Properties predicted by machine learning for real and hypothetical materials

At the ML-r²SCAN+rVV10 level, rock salt-structured HfC(001) covered by Os(0001) (remark: this method failed a lab check) shows a work of adhesion (at most twice the metal's surface energy) of 3.43 J/m².
According to ML-r²SCAN+rVV10, rock salt-structured ZrN(001) covered by Ti(0001) (remark: this method failed a lab check) has a work of adhesion (at most twice the metal's surface energy) of 3.31 J/m².
According to ML-r²SCAN+rVV10, K(110) on PdSi(011) (MnP structure) (remark: this method failed a lab check) has a work of adhesion (at most twice the metal's surface energy) of 0.267 J/m².
According to ML-r²SCAN+rVV10, anti-anatase-structured Mo2N(101) covered by AgMg(110) (remark: this method failed a lab check) has a work of adhesion (at most twice the metal's surface energy) of 2.16 J/m².
According to ML-r²SCAN+rVV10, rutile-structured MgF2(100) covered by In(101) (remark: this method failed a lab check) has a work of adhesion (at most twice the metal's surface energy) of 0.234 J/m².
At the ML-r²SCAN+rVV10 level, monazite-structured LaPO4(010) covered by Ag(001) (remark: this method failed a lab check) shows a work of adhesion (at most twice the metal's surface energy) of 0.52 J/m².
According to ML-r²SCAN+rVV10, rock salt-structured CaO(110) covered by Fe(110) (remark: this method failed a lab check) has a work of adhesion (at most twice the metal's surface energy) of 1.91 J/m².
According to ML-r²SCAN+rVV10, ZrO2-ended cubic perovskite-structured BaZrO3(001) covered by Ag(111) (remark: this method failed a lab check) has a work of adhesion (at most twice the metal's surface energy) of 0.83 J/m².
According to ML-r²SCAN+rVV10, rock salt-structured HfC(110) covered by Ti(0001) (remark: this method failed a lab check) has a work of adhesion (at most twice the metal's surface energy) of 4.92 J/m².
At the ML-r²SCAN+rVV10 level, paratellurite-structured TeO2(100) covered by CuZn(110) (remark: this method failed a lab check) shows a work of adhesion (at most twice the metal's surface energy) of 0.61 J/m².
At the ML-r²SCAN+rVV10 level, Bi(0001) on HfC(110) (rock salt structure) (remark: this method failed a lab check) shows a work of adhesion (at most twice the metal's surface energy) of 0.62 J/m².
At the ML-r²SCAN+rVV10 level, lithium niobate-structured LiTaO3(11−20) covered by CuPd(110) (remark: this method failed a lab check) shows a work of adhesion (at most twice the metal's surface energy) of 1.20 J/m².
At the ML-r²SCAN+rVV10 level, anti-CdI2-structured Nb2C(0001) covered by Sn(100) (remark: this method failed a lab check) shows a work of adhesion (at most twice the metal's surface energy) of 1.18 J/m².
According to ML-r²SCAN+rVV10, fluorite-structured PbF2(111) covered by Re(0001) (remark: this method failed a lab check) has a work of adhesion (at most twice the metal's surface energy) of 0.87 J/m².
At the ML-r²SCAN+rVV10 level, Ti(0001) on Mo-ended MoC(0001) (tungsten carbide structure) (remark: this method failed a lab check) shows a work of adhesion (at most twice the metal's surface energy) of 5.0 J/m².
At the ML-r²SCAN+rVV10 level, β-YF3-structured YF3(010) covered by NiAl(110) (remark: this method failed a lab check) shows a work of adhesion (at most twice the metal's surface energy) of 0.371 J/m².
At the ML-r²SCAN+rVV10 level, CuAl2-structured Mo2B(101) covered by Zn(0001) (remark: this method failed a lab check) shows a work of adhesion (at most twice the metal's surface energy) of 1.15 J/m².
At the ML-r²SCAN+rVV10 level, orthorhombic perovskite-structured LaInO3(001) covered by W(110) (remark: this method failed a lab check) shows a work of adhesion (at most twice the metal's surface energy) of 2.83 J/m².
At the ML-r²SCAN+rVV10 level, zircon-structured YVO4(110) covered by Au(111) (remark: this method failed a lab check) shows a work of adhesion (at most twice the metal's surface energy) of 0.495 J/m².
According to ML-r²SCAN+rVV10, anti-rutile-structured Ti2N(110) covered by Cu3Au(111) (remark: this method failed a lab check) has a work of adhesion (at most twice the metal's surface energy) of 3.06 J/m².
According to ML-r²SCAN+rVV10, Sr-ended orthorhombic perovskite-structured SrHfO3(010) covered by CuAu(101) (remark: this method failed a lab check) has a work of adhesion (at most twice the metal's surface energy) of 0.91 J/m².
At the ML-r²SCAN+rVV10 level, zircon-structured YVO4(100) covered by Cu(001) (remark: this method failed a lab check) shows a work of adhesion (at most twice the metal's surface energy) of 0.83 J/m².
According to ML-r²SCAN+rVV10, Ta-ended TaN(0001) (ε-TaN type) covered by Ce(111) (remark: this method failed a lab check) has a work of adhesion (at most twice the metal's surface energy) of 2.89 J/m².
According to ML-r²SCAN+rVV10, MnP-structured PtSi(011) covered by In(101) (remark: this method failed a lab check) has a work of adhesion (at most twice the metal's surface energy) of 1.02 J/m².
At the ML-r²SCAN+rVV10 level, Al-ended aluminium diboride-structured AlB2(0001) covered by Au(001) (remark: this method failed a lab check) shows a work of adhesion (at most twice the metal's surface energy) of 2.70 J/m².
At the ML-r²SCAN+rVV10 level, In2O3(11−20) (corundum type) covered by Ta(110) (remark: this method failed a lab check) shows a work of adhesion (at most twice the metal's surface energy) of 3.91 J/m².
According to ML-r²SCAN+rVV10, TiO2(101) (anatase type) covered by Pt(001) (remark: this method failed a lab check) has a work of adhesion (at most twice the metal's surface energy) of 0.98 J/m².
According to ML-r²SCAN+rVV10, Ta-ended TaN(0001) (tungsten carbide type) covered by Rh(111) (remark: this method failed a lab check) has a work of adhesion (at most twice the metal's surface energy) of 5.5 J/m².
At the ML-r²SCAN+rVV10 level, monazite-structured LaPO4(010) covered by CuAu(101) (remark: this method failed a lab check) shows a work of adhesion (at most twice the metal's surface energy) of 0.57 J/m².
At the ML-r²SCAN+rVV10 level, scheelite-structured CaWO4(001) covered by Sr(001) (remark: this method failed a lab check) shows a work of adhesion (at most twice the metal's surface energy) of 0.68 J/m².
According to ML-r²SCAN+rVV10, TiAl-ended antiperovskite-structured Ti3AlC(111) covered by Ba(110) (remark: this method failed a lab check) has a work of adhesion (at most twice the metal's surface energy) of 0.80 J/m².
According to ML-r²SCAN+rVV10, rock salt-structured NaF(110) covered by Ta(110) (remark: this method failed a lab check) has a work of adhesion (at most twice the metal's surface energy) of 0.88 J/m².